These calculated values have been blurred a little, so none is exact.

Checked the approximate PBE0 acceptor ionization energy (−/0) for F on O's site next to Zr on Al's site in α-Al2O3 (R-3c) and got about 6.49 eV.
Here the metastable transition level (5+/6+) above E_v for the C-Mo pair (C_O–Mo_In) in cubic indium(III) oxide (remark: C_O–Mo_In(+6) has rearranged away from the named sites; C_O–Mo_In(+6) may not be converged; the host may rearrange around C_O–Mo_In(+6); a level of C_O–Mo_In may be missing) is given by approximate hybrid DFT (HSE06) as 1.32 eV.
Next is N migration by the vacancy mechanism in SiC (F-43m, 3C, on C's site, paired with a vacancy of C, charge +2, unpaired electrons: 1), where approximate DFT (r2SCAN) puts the max. E_TS over solute jumps at 3.78 eV.
For the Ge-H pair (Ge_Si–Hᵢ) in c-silicon, we find the approximate hybrid DFT (HSE06) transition level (−/+) above E_v to be about 0.64 eV.
Next is S for Si in the film (site 8, with 5 Ti and 4 Si as neighbours) at a contact of amorphous Ti0.50Si0.50 on Si, wide sample 10, where approximate HSE06+SOC puts the ΔΦ_Bn at 0.26 eV.
Within approximate hybrid DFT (HSE06), the binding energy of the complex for neutral pair from neutral constituents (isolated defects minus complex) for the Hf-Cu pair (Hf_Si–Cuᵢ) in alpha-quartz silicon dioxide comes to 0.92 eV.
The entry for F on O's site next to In on Hf's site in monoclinic HfO2 (P21/c) records the approximate hybrid DFT (HSE06) binding energy of the complex for (F_O–In_Hf)⁺ from F_O⁺ + In_Hf⁰ (isolated defects minus complex) as 0.5 eV.
In the approximate r²SCAN+rVV10 description of monolayer SnS on TaS2, the rigid work of separation is 0.3 J m-2.
